Surrogate-model predictions

## romarchite (SnO), Sr occupying one Sn site in the first coordination shell of Sn on the O sublattice
ML-HSE06 results
remark: shallow levels aren't counted
thermodynamic charge transition level (+4/+3) from the valence band: 0.23 eV

## rhombohedral LaAlO3, Ga_La-Ta_Al complex
ML-HSE06 results
remark: shallow levels aren't counted
transition level for +2/0 relative to the VBM: 4.16 eV

## theta-alumina in C2/m, Al vacancy paired with a vanadium interstitial defect
surrogate HSE06 results
remark: shallow levels aren't counted
(-/2-) CTL above the VBM: 4.61 eV

## monoclinic ZrO2, Mo on Zr's site next to interstitial Co
ML-estimated HSE06 results
remark: shallow levels aren't counted
ε(+3/+2) above the valence band maximum: 2.5 eV

## zinc-blende ZnTe, Cd at a Zn site next to a missing Te atom
estimated HSE06 results
remark: shallow levels aren't counted
ε(+2/0) above the valence band maximum: 0.9 eV

## HfO2 in Pca21, #29, pair made of zirconium substituting for hafnium and vanadium in an interstitial position
ML-HSE results
remark: shallow levels aren't counted
acceptor level (0/-) above Ev: 4.86 eV

## crystalline InGaZnO4, with Ga and Zn ordered in rows, Mg atom occupying a Ga site beside Fe in place of one Zn atom
ML-HSE06 results
remark: shallow levels aren't counted
ε(+1/0) referenced to the valence band edge: 0.41 eV

## HfZrO4 in Pc, Ta_Hf substitution beside a cadmium atom occupying a hafnium site, an ordered alloy
ML-estimated HSE06 results
remark: shallow levels aren't counted
ε(+2/+1) − E_V: 0.38 eV

## wurtzite AlN, substitutional zinc on the aluminum sublattice beside chlorine replacing a nitrogen atom
surrogate HSE06 results
remark: shallow levels aren't counted
transition level above valence band (+1/-1): 5.24 eV

## anatase TiO2, one Ca atom in place of a host Ti atom and a single S atom replacing O on neighbouring sites
estimated HSE06 results
remark: shallow levels aren't counted
transition level above valence band (+2/0): 2.27 eV

## wurtzite GaN in P63mc, Hf_Ga-V_N pair
estimated HSE06 results
remark: shallow levels aren't counted
thermodynamic +1/0 level above the valence band: 2.41 eV

## cubic GaAs, C atom occupying an As site next to a Mn_Ga substitution
ML-estimated HSE06 results
remark: shallow levels aren't counted
0/-1 thermodynamic level (from VBM): 0.42 eV

## beta-Si3N4, Al occupying one Si site and one S atom in place of a host N atom on neighbouring sites
estimated HSE06 results
remark: shallow levels aren't counted
thermodynamic 0/-2 level above the valence band: 5.14 eV

## B1 MgO, P on O's site next to Re on Mg's site
surrogate HSE06 results
remark: shallow levels aren't counted
E(+6/+4) − E_VBM: 0.26 eV

## wurtzite ZnO, complex of an Ag_Zn substitution and a Co atom at an interstitial site
ML-HSE06 results
remark: shallow levels aren't counted
thermodynamic charge transition level (+2/+1) from the valence band: 0.81 eV

## α-quartz SiO2, Lu on Si's site next to interstitial Cu
ML-estimated HSE06 results
remark: shallow levels aren't counted
+1/0 charge-state transition energy above the VBM: 2.6 eV

## germanium, Mn_i interstitial beside indium in place of one germanium atom
ML-HSE06 results
remark: shallow levels aren't counted
transition level above valence band (+1/0): 0.55 eV

## beta-Ga2O3 in C2/m, extra, interstitial O atom beside an extra, interstitial C atom
ML-estimated HSE06 results
remark: shallow levels aren't counted
thermodynamic charge transition level (0/-1) from the valence band: 3.88 eV